Rough figures, taken from calculations and perturbed at random

## polar orthorhombic HfO2 (#29), Fe_i diffusion, neutral, unpaired electrons: 2
approximate DFT-r2SCAN results
migration barrier along [0 0 1]: 1.43 eV